Estimates for ideal, clean interfaces

When a hexagonal Mg(0001)/ε-GaSe(0001) junction is calculated with surrogate r²SCAN+rVV10 (remark: this method failed a lab check: work of separation), the work of separation is 0.28 J m⁻².
We ran surrogate r²SCAN+rVV10 on a hexagonal Ti(0001)/tetragonal BaNb4O6(001) junction and found that its work of separation is 2.86 J m⁻².
We ran surrogate r²SCAN+rVV10 on an orthorhombic Zr2Se(010)/trigonal CaMg2N2(0001) junction (remark: this method failed a lab check: work of separation) and found that its work of separation is 1.74 J m⁻².
When a cubic YB6(111)/α-CaF2(111) junction is calculated with surrogate r²SCAN+rVV10 (remark: this method failed a lab check: work of separation), the work of separation is 0.77 J m⁻².
When a tetragonal NbRu(101)/tetragonal Hf2Ge(101) junction is calculated with surrogate r²SCAN+rVV10, the work of separation is 3.96 J m⁻².
When a tetragonal Sr4P2O(001)/B1 MgO(100) junction is calculated with surrogate r²SCAN+rVV10, the work of separation is 0.5 J m⁻².
When a sulvanite-type Cu3VSe4(100)/cubic MgSe(100) junction is calculated with surrogate r²SCAN+rVV10, the work of separation is 0.83 J m⁻².
We ran surrogate r²SCAN+rVV10 on a cubic Ni3Ge(100)/stannite-type Ag2ZnSnS4(001) junction (remark: this method failed a lab check: work of separation) and found that its work of separation is 3 J m⁻².
When a hexagonal Nb4AlC3(0001)/orthorhombic Pd3B(001) junction is calculated with surrogate r²SCAN+rVV10, the work of separation is 4.06 J m⁻².
We ran surrogate r²SCAN+rVV10 on a tetragonal TaP(001)/tetragonal ZrSiS(001) junction and found that its work of separation is 2.58 J m⁻².
We ran surrogate r²SCAN+rVV10 on a tetragonal V3B2(110)/monoclinic ZrTe3(001) junction and found that its work of separation is 2.63 J m⁻².
When a hexagonal Ti(0001)/cubic Ir3Ge7(110) junction is calculated with surrogate r²SCAN+rVV10, the work of separation is 3.95 J m⁻².
When a tetragonal Ni3P(100)/cubic BaS(100) junction is calculated with surrogate r²SCAN+rVV10 (remark: this method failed a lab check: work of separation), the work of separation is 1.4 J m⁻².
When an anti-ThCr2Si2-type Gd2BiO2(001)/cubic AuZn(100) junction is calculated with surrogate r²SCAN+rVV10, the work of separation is 2.4 J m⁻².
When a cubic YMg(100)/trigonal MgCl2(0001) junction is calculated with surrogate r²SCAN+rVV10 (remark: this method failed a lab check: work of separation), the work of separation is 0.28 J m⁻².
We ran surrogate r²SCAN+rVV10 on a cubic Ca(110)/cubic SrCl2(110) junction (remark: this method failed a lab check: work of separation) and found that its work of separation is 0.5 J m⁻².
When Pb(111) on Ti-ended TiB2(0001) (aluminium diboride structure) is calculated with surrogate r²SCAN+rVV10 (remark: this method has passed no lab check, and failed one on pairs that react), the work of separation is 2.92 J m⁻².
We ran surrogate r²SCAN+rVV10 on Fddd TiSi2(001) on P63/mmc Co(0001) and found that its work of separation is 4.32 J m⁻².
We ran surrogate r²SCAN+rVV10 on a tetragonal CoPt(001)/ilmenite-type CaSnO3(10-14) junction (remark: this method failed a lab check: work of separation) and found that its work of separation is 1.99 J m⁻².
We ran surrogate r²SCAN+rVV10 on Fdd2 Au2O3(010) on Pnnm OsP2(001) and found that its work of separation is 3.59 J m⁻².
We ran surrogate r²SCAN+rVV10 on a hexagonal Pt2Ge(10-10)/tetragonal Hf5Te4(100) junction and found that its work of separation is 2.09 J m⁻².
When a Fe2P-type Pd2Si(11-21)/monoclinic Te2O5(001) junction is calculated with surrogate r²SCAN+rVV10 (remark: this method failed a lab check: work of separation), the work of separation is 1.43 J m⁻².
We ran surrogate r²SCAN+rVV10 on a face-centered cubic Al(110)/orthorhombic GdScO3(001) junction (remark: this method failed a lab check: work of separation) and found that its work of separation is 1.65 J m⁻².
We ran surrogate r²SCAN+rVV10 on a rhombohedral PdCoO2(01-12)/tetragonal ZnCN2(110) junction (remark: this method failed a lab check: work of separation) and found that its work of separation is 1.08 J m⁻².